CuNbO4 (Pbcm)
functional: ML-DFT-HSE06
predicted bandgap: 1.83 eV

CeIr2O5 (Cmcm)
functional: ML-DFT-HSE06
predicted bandgap: 0.00 eV

Ag2B2Se3S (C2)
functional: ML-GW (G0W0 from r²SCAN)
predicted bandgap: 2.71 eV

NaBaSr2CuSc2O5Te2 (Cmme)
functional: ML-HSEsol
predicted bandgap: 2.69 eV

TlSb5Ni10O24 (P21)
functional: ML-HSE06+D3
predicted bandgap: 2.49 eV

Rb2Sc2Cu2Te2S3 (Immm)
functional: ML-DFT-HSE06
predicted bandgap: 1.02 eV

YGe3N5 (P2_1/c)
functional: ML-DD-RSH-CAM
predicted bandgap: 4.33 eV

Ba2TlCuGeSe5 (P-42_1m)
functional: ML-GW (G0W0 from r²SCAN)
predicted bandgap: 1.59 eV

GdTa4O12 (Pm)
functional: ML-DFT-HSE06
predicted bandgap: 0.66 eV

NiAl2Te2Se2 (Cccm)
functional: ML-DFT-HSE06
predicted bandgap: 1.67 eV

Tl6Si2GeO9 (Amm2)
functional: ML-evGW0
predicted bandgap: 3.60 eV

chalcopyrite BeGeAs2
functional: ML-HSE06+D3
predicted bandgap: 1.26 eV